Surrogate-model predictions

estimated r²SCAN+rVV10 run on tetragonal MoSi₂(110) deposited on cubic CdTe(111)B (remark: this method failed a lab check: work of separation) finished: work of separation = 1.38 J/m2
estimated r²SCAN+rVV10 run on β′-NbRu(101) deposited on monoclinic Pt₆Si₅(001) finished: work of separation = 4.16 J/m2
estimated r²SCAN+rVV10 run on cubic SrZrO₃(110) deposited on tetragonal CdSnAs₂(110) finished: work of separation = 1.22 J/m2
estimated r²SCAN+rVV10 run on L12 Ni₃Si(110) deposited on tetragonal InGaP₂(112) [zincblende (110)] (remark: this method failed a lab check: work of separation) finished: work of separation = 2.94 J/m2
estimated r²SCAN+rVV10 run on cubic LaB₆(111) deposited on cubic SrMg(100) finished: work of separation = 1.4 J/m2
estimated r²SCAN+rVV10 run on orthorhombic Pt₃Ge₂(101) deposited on cubic Sr₃SnO(100) finished: work of separation = 1.98 J/m2
estimated r²SCAN+rVV10 run on Cmcm SrSn(010) on Fm-3m RaF2(111) (remark: this method failed a lab check: work of separation) finished: work of separation = 0.5 J/m2
estimated r²SCAN+rVV10 run on AlB2-type YbSi₂(112̄0) deposited on tetragonal TaAs(101) finished: work of separation = 2.26 J/m2
estimated r²SCAN+rVV10 run on rhombohedral HgIn(101̄4) deposited on trigonal SrZn₂P₂(0001) (remark: this method failed a lab check: work of separation) finished: work of separation = 0.87 J/m2
estimated r²SCAN+rVV10 run on rhombohedral LaCuO₂(011̄2) deposited on rhombohedral MgCN₂(011̄2) finished: work of separation = 0.68 J/m2
estimated r²SCAN+rVV10 run on C15 LuIr₂(111) deposited on trigonal Ag₂BaS₂(0001) (remark: this method failed a lab check: work of separation) finished: work of separation = 2.35 J/m2
estimated r²SCAN+rVV10 run on Cmc21 MoP2(021) on Fm-3m NiSi2(111) finished: work of separation = 1.99 J/m2
estimated r²SCAN+rVV10 run on hexagonal WC(101̄1) deposited on trigonal Ag₂F(011̄1) finished: work of separation = 2.65 J/m2
estimated r²SCAN+rVV10 run on tetragonal FePd(001) deposited on tetragonal Bi₂O₂Se(112) (remark: this method failed a lab check: work of separation) finished: work of separation = 2.21 J/m2
estimated r²SCAN+rVV10 run on tetragonal TiAlN₂(001) [rock salt (100)] deposited on tetragonal InGaSb₂(001) [zincblende (100)] (remark: this method failed a lab check: work of separation) finished: work of separation = 1.14 J/m2
estimated r²SCAN+rVV10 run on Al₃Sc(111)/ilmenite-type ZnTiO₃(0001) (remark: this method failed a lab check: a work of adhesion's change between two substrates) finished: work of separation = 1.28 J/m2